Estimates, from a fitted model

Columns: ML-estimated energy gap [electron volts]; ML-estimated room-temperature thermal conductivity [W m⁻¹ K⁻¹]; ML-estimated indentation hardness [GPa]; ML-estimated melting temperature [K]; ML-estimated shear modulus G [GPa]
K2PAgO4, 3.68 1.08 2.08 1085 15.7
K4(ZrS5)3, 2.43 1.85 1.86 1077 15.8
Sr4MnF12, 4.11 1.59 2.59 1248 30.2
Sr1.4Ca0.6Sb2O7, 4.24 1.91 9.4 1836 81
Br2NiH4Se2O10, 3.55 1.59 1.97 580 14.9
Na2CdSnTe4, 1.11 0.57 0.94 942 8.8
Ba3P2Se8, 2.26 0.88 1.96 1277 15.9
Na0.67Li0.33F, 11.40 8.0 0.77 1101 33.3
La2ZnZrO6, 4.63 2.71 8.1 2150 67
RbSr3Ho2ReO10, 2.29 1.71 6.6 2005 55
BaCrSeF, 1.49 3.22 2.71 1508 28.0
NaInSnO4, 3.66 5.6 6.1 1735 61
Cu1.92Ni0.08O, 2.36 4.18 2.19 1480 11.1